C14H11Cl2P (P21, no. 4)
functional: ML-r²SCAN+rVV10
energy difference between the first and second conduction bands: 0.0 eV

AgHg2Te3IrS12 (P21/c)
functional: ML-r²SCAN
energy difference between the first and second conduction bands: 0.0 eV